Calculated results with some random noise added

| Compound | Symmetry | System | Theory | Remark | Result |
|---|---|---|---|---|---|
| monoclinic HfO2 | P21/c | scandium atom occupying a hafnium site next to tin at a hafnium site | approximate HSE06 | the host may rearrange around Sc_Hf(+1) | binding energy (positive if they attract) (Sc_Hf(+1) + Sn_Hf(+1) → Sc_Hf–Sn_Hf(+2)) 0.38 eV |
| HfZrO4 | Pc | C substituting for O next to substitutional Sc on the Hf sublattice, an ordered alloy | approximate HSE06 | - | binding energy, neutral complex from neutral partners 2.72 eV |